Machine-learning estimates, not calculations

hexagonal Co(0001) on top of tetragonal BaNb4O6(001); ML-predicted r2SCAN+rVV10; work of separation (WoS) 1.8 J/m^2
P6/mmm YCu5(10-10) on P4/nmm HfSiS(001); ML-predicted r2SCAN+rVV10; work of separation (WoS) 1.6 J/m^2
interface between Ti(0001) and rutile-type SiO2(110); ML-predicted r2SCAN+rVV10 (remark: this method failed a lab check: a work of adhesion's change between two substrates); interfacial cleavage energy 2.5 J/m^2
Pm-3m MgAu(100) on Fm-3m Al(111); ML-predicted r2SCAN+rVV10; work of separation (WoS) 2.2 J/m^2
hexagonal MoC(10-10) on top of orthorhombic FeP2(101); ML-predicted r2SCAN+rVV10 (remark: this method failed a lab check: work of separation); work of separation (WoS) 3.8 J/m^2
hexagonal BN(0001) on top of cubic K2Se(111); ML-predicted r2SCAN+rVV10; work of separation (WoS) 0.2 J/m^2
cubic Cu3Au(110) on top of cubic Laves phase NdMg2(111); ML-predicted r2SCAN+rVV10; work of separation (WoS) 2.7 J/m^2
interface between CoAl(110) and TaB(101); ML-predicted r2SCAN+rVV10 (remark: this method has passed no lab check, and failed one on pairs that react); interfacial cleavage energy 3.9 J/m^2
β-Ta2N(11-2-1) on top of 3C-Ag(110); ML-predicted r2SCAN+rVV10; work of separation (WoS) 2.4 J/m^2
Fm-3m TiC(100) on P63/mmc Hf(10-11); ML-predicted r2SCAN+rVV10; work of separation (WoS) 3.8 J/m^2
cubic LaNi2(100) on top of pyrochlore La2Sn2O7(100); ML-predicted r2SCAN+rVV10 (remark: this method failed a lab check: work of separation); work of separation (WoS) 4.3 J/m^2
tetragonal Pd4S(100) on top of cubic ZrO2(110); ML-predicted r2SCAN+rVV10 (remark: this method failed a lab check: work of separation); work of separation (WoS) 1.6 J/m^2
hexagonal Be(0001) on top of tetragonal NiF2(100); ML-predicted r2SCAN+rVV10 (remark: this method failed a lab check: work of separation); work of separation (WoS) 0.7 J/m^2
interface between Re(0001) and N-terminated tungsten carbide-type TaN(10−12); ML-predicted r2SCAN+rVV10 (remark: this method has passed no lab check, and failed one on pairs that react); interfacial cleavage energy 3.1 J/m^2
CsCl-type VTc(111) on top of pyrochlore Bi2Ru2O7(111); ML-predicted r2SCAN+rVV10; work of separation (WoS) 3.8 J/m^2
Pm-3n W(100) on P4/nmm BaHBr(001); ML-predicted r2SCAN+rVV10 (remark: this method failed a lab check: work of separation); work of separation (WoS) 0.7 J/m^2
P6/mmm VB2(10-11) on Pm-3n V3Sn(110); ML-predicted r2SCAN+rVV10; work of separation (WoS) 5.3 J/m^2
rhombohedral CuAlO2(11-20) on top of hexagonal ScAl3C3(0001); ML-predicted r2SCAN+rVV10; work of separation (WoS) 1.7 J/m^2
interface between RuAl(110) and NbN(110); ML-predicted r2SCAN+rVV10 (remark: this method has passed no lab check, and failed one on pairs that react); interfacial cleavage energy 3.8 J/m^2
face-centered cubic Ac(100) on top of cubic antiperovskite Na3OCl(100); ML-predicted r2SCAN+rVV10 (remark: this method failed a lab check: work of separation); work of separation (WoS) 1.2 J/m^2
cubic MgAl2O4(110) on top of rhombohedral BaTiO3(11-20); ML-predicted r2SCAN+rVV10; work of separation (WoS) 2.6 J/m^2
cubic Laves phase YRh2(110) on top of cubic HfB12(110); ML-predicted r2SCAN+rVV10; work of separation (WoS) 5.1 J/m^2
body-centered cubic Mo(100) on top of hexagonal MnTe(10-10); ML-predicted r2SCAN+rVV10 (remark: this method failed a lab check: work of separation); work of separation (WoS) 2.1 J/m^2
tetragonal AgGaS2(101) on top of cubic TiPtSn(110); ML-predicted r2SCAN+rVV10; work of separation (WoS) 1.7 J/m^2
Pm-3m TbHg(110) on Pm-3m YbHg(111); ML-predicted r2SCAN+rVV10; work of separation (WoS) 1.9 J/m^2
cubic GaP(100) on top of orthorhombic Bi2MoO6(100); ML-predicted r2SCAN+rVV10; work of separation (WoS) 1 J/m^2
interface between Ca(001) and ZrN(001); ML-predicted r2SCAN+rVV10 (remark: this method has passed no lab check, and failed one on pairs that react); interfacial cleavage energy 1.3 J/m^2
tetragonal BaWO4(001) on top of cubic BaO(100); ML-predicted r2SCAN+rVV10; work of separation (WoS) 0.6 J/m^2
trigonal Pr2O2S(01-11) on top of tetragonal SnO(001); ML-predicted r2SCAN+rVV10; work of separation (WoS) 0.4 J/m^2
orthorhombic GaO2H(100) on top of matlockite-type PbBrF(001); ML-predicted r2SCAN+rVV10; work of separation (WoS) 0.2 J/m^2
Tl(0001) on MgCO3(10−14) (calcite structure); ML-predicted r2SCAN+rVV10 (remark: this method failed a lab check: a work of adhesion's change between two substrates); interfacial cleavage energy 0.4 J/m^2
interface between La(111) and TaC(001); ML-predicted r2SCAN+rVV10 (remark: this method has passed no lab check, and failed one on pairs that react); interfacial cleavage energy 2.5 J/m^2